Neural-network predictions for materials that may not exist (not first-principles results)

1. SrWON<sub>2</sub> (space group P1), promethium substituting for tungsten (Pm<sub>W</sub>): ML-r2SCAN with HSE06 band edges (remark: further charges may be stable; 4f levels left out) transition level above valence band (0/-1) 0.33 eV